Predictions of a model fitted to DFT for real and hypothetical materials (not first-principles results).

We ran ML-r²SCAN on the (111) surface of RuBa2Sn7 (I4/mmm) and found that its specific surface energy is 0.5 J/m².
We ran ML-r²SCAN on tetragonal Ir-Zn compound IrZn8(100) (No. 139) and found that its specific surface energy is 1.1 J/m².
When orthorhombic Nb-Mn compound NbMn5(112) (No. 65) is calculated with ML-r²SCAN+rVV10, the specific surface energy is 2.1 J/m².
When orthorhombic Hf-Zn-Cu compound HfZn6Cu2(010) (No. 63) is calculated with ML-r²SCAN, the specific surface energy is 1.2 J/m².
When the (102) surface of InHf2TaO8 (I-42m) is calculated with ML-r²SCAN, the specific surface energy is 1.3 J/m².
We ran ML-RPBE on tetragonal AsSn4Te3(100) (No. 139) and found that its specific surface energy is 0.1 J/m².
We ran ML-r²SCAN+rVV10 on the (112) facet of tetragonal SnMoO4 (tin molybdenum oxide) (No. 88) and found that its specific surface energy is 0.4 J/m².
We ran ML-r²SCAN on the (30-1) facet of monoclinic Ta14Ti8N13 (tantalum titanium nitride) (No. 12) and found that its specific surface energy is 2.3 J/m².
When the (001) surface of Mg3WIr4 (P4/mmm) is calculated with ML-r²SCAN, the specific surface energy is 2.1 J/m².
When monoclinic Pt8Ge2B(100) (No. 12) is calculated with ML-r²SCAN, the specific surface energy is 1.3 J/m².
We ran ML-r²SCAN on tetragonal BeSiN2(112) (No. 115) and found that its specific surface energy is 2.9 J/m².
We ran ML-r²SCAN on orthorhombic Pd5Y8La12Se4S6(001) (No. 51) and found that its specific surface energy is 0.6 J/m².
We ran ML-r²SCAN on the (010) facet of triclinic K2Pt12O25 (potassium platinum oxide) (No. 1) and found that its specific surface energy is 0.9 J/m².
We ran ML-r²SCAN on the (11-1) surface of ZnB2S4O16 (C2/c) and found that its specific surface energy is 0.4 J/m².
When rhombohedral AsRhS2O2(11-20) (No. 146) is calculated with ML-r²SCAN+rVV10, the specific surface energy is 0.8 J/m².
When the (113) surface of BaNiTe (P4/nmm) is calculated with ML-r²SCAN+rVV10, the specific surface energy is 0.5 J/m².
We ran ML-r²SCAN+rVV10 on the (210) facet of cubic CsSb2 (cesium antimonide) (No. 227) and found that its specific surface energy is 0.3 J/m².
When monoclinic Ba-Zn-Bi compound Ba3Zn2Bi4(100) (No. 12) is calculated with ML-r²SCAN+rVV10, the specific surface energy is 0.6 J/m².
We ran ML-r²SCAN on monoclinic Mg2Rb2Ge4Se2O17(101) (No. 15) and found that its specific surface energy is 0.8 J/m².
When the (010) facet of orthorhombic InFeO3 (indium iron oxide) (No. 33) is calculated with ML-r²SCAN+U, the specific surface energy is 1.4 J/m².
We ran ML-r²SCAN on orthorhombic Au-Ba-Cd compound AuBa4Cd3(110) (No. 47) and found that its specific surface energy is 0.5 J/m².
When monoclinic Y6As3PSe2(100) (No. 12) is calculated with ML-r²SCAN, the specific surface energy is 0.7 J/m².
We ran ML-GGA-PBEsol on hexagonal Co-Zr-Sn compound Co2ZrSn(11-20) (No. 194) and found that its specific surface energy is 1.9 J/m².
When the (10-13) surface of ScAuAl (P63/mmc) is calculated with ML-r²SCAN+rVV10, the specific surface energy is 1.6 J/m².
We ran ML-r²SCAN+U on the (01-12) surface of TiNiPb2F9 (P-3m1) and found that its specific surface energy is 0.3 J/m².
We ran ML-r²SCAN on the (112) facet of tetragonal TiPt5Sb (titanium platinum antimonide) (No. 123) and found that its specific surface energy is 1.3 J/m².
When the (01-15) facet of rhombohedral Cr4C3 (chromium carbide) (No. 160) is calculated with ML-r²SCAN, the specific surface energy is 2.2 J/m².
When triclinic AlGa8Sb8F31(101) (No. 1) is calculated with ML-r²SCAN, the specific surface energy is 0.1 J/m².
When the (100) facet of orthorhombic Rb3Cu5Se5 (rubidium copper selenide) (No. 44) is calculated with ML-r²SCAN+rVV10, the specific surface energy is 0.4 J/m².
We ran ML-r²SCAN on rhombohedral AgSiAsS(11-20) (No. 160) and found that its specific surface energy is 0.5 J/m².
When the (01-12) surface of Ga2Zr5O3 (R-3m) is calculated with ML-r²SCAN, the specific surface energy is 1.4 J/m².
We ran ML-GGA-PBEsol on the (401) facet of orthorhombic CdSrO2 (cadmium strontium oxide) (No. 33) and found that its specific surface energy is 0.7 J/m².